Throughout this document, values are a machine-learned model's estimates of what the named functional would produce, not calculations or measurements. Some random noise has been added.

The energy of segregation (dopant at the optimal interface site minus dopant in the semiconductor) obtained with ML-estimated r2SCAN for an interstitial Hf atom sitting between the V2H (relaxed from COD 2300580) film and the Si(001) surface (remark: an idealized interface) is about -3.11 eV.
The ML-estimated r2SCAN data give the work of separation after relaxation for the interface between K(110) and rock salt-type TiC(110) containing H at an areal density of 5.0 nm^-2 (remark: not checked against measurements) as 0.89 J/m².
Result for the Cu(111)/K2NiF4-type Sr2TiO4(001) interface after the addition of an amount of C equivalent to 0.30 ML (remark: this method failed a lab check: a work of adhesion's change between two substrates), ML-estimated r2SCAN+rVV10 level, relaxed separation work: about 1.6 J/m².
Note that the ML-estimated r2SCAN interfacial work of separation (both surfaces relaxed, impurity retained by the one that binds it more strongly) for Ag(111) on Co2Si-type Ni2Si(210) with N at a dose of 2.4e14 cm^-2 between them (remark: not checked against measurements) is about 1.5 J/m².
The value we adopt for the ML-estimated HSE06 binding energy (separated minus paired, all defects neutral) of the Li interstitial next to the As_Si substitutional defect in silicon is 0.27 eV.
Note that the ML-estimated r2SCAN interface segregation energy (referenced to the dopant inside the semiconductor, negative if the best interface site attracts it) for an extra N atom between lattice sites at the Yb (fcc)/Si(110) interface (remark: an idealized interface) is -2.33 eV.
Method: ML-estimated r2SCAN; property: interface segregation energy; structure: the Co interstitial at the buried interface of Au-covered Si(001) (remark: an idealized interface); value: -1.2 eV.
If you need the relaxed work of separation (impurity left on the energetically preferred surface) for a film of Ir(111) on polar orthorhombic hafnia-type HfO2(110) with 5.5e14 O atoms per square centimetre at the interface (remark: this method failed a lab check: a work of adhesion's change between two substrates), ML-estimated r2SCAN+rVV10 gives about 0.9 J/m2.
Evaluating the segregation energy (negative when the best interface site is more stable than a site inside the semiconductor) for the P-on-Si substitution at the interface of Pt7Cu (relaxed from COD 9017665) on Si(110) (remark: an idealized interface) with ML-estimated r2SCAN gives -1.1 eV.
The ML-estimated r2SCAN value of the best-site segregation energy for an extra S atom between lattice sites at the MoN/Si(110) interface (remark: an idealized interface) is about -2.5 eV.
In this work, the segregation energy (minimum dopant energy over interface sites minus its energy within the semiconductor) for Se on a host lattice site at the YB2 (relaxed from COD 1510853)/Si(001) interface (remark: an idealized interface) at the ML-estimated r2SCAN level is -2.9 eV.
Based on ML-estimated r2SCAN, the relaxed separation work for the Co(0001)/ScPO4(100) (zircon structure) stack with 11.8 atoms/nm² of C between the layers (remark: not checked against measurements) is estimated at 0.2 J/m².
For reference, the ML-estimated HSE06 pair binding strength (energy by which the neutral pair lies below its separate neutral constituents) for interstitial W next to one Ca atom in place of a host Ge atom in Ge (Fd-3m) is 2.4 eV.
For the neutral complex binding energy for Y substituting for Hf next to interstitial Sc in monoclinic HfO2, the ML-estimated HSE06 value is 5.28 eV.
Applied to the S_Si substitutional defect adjacent to Fe at an interstitial site in SiGe (F-43m), ML-estimated HSE06 gives the pair binding energy (energy of the isolated neutral defects minus that of the neutral pair) as about 0.9 eV.
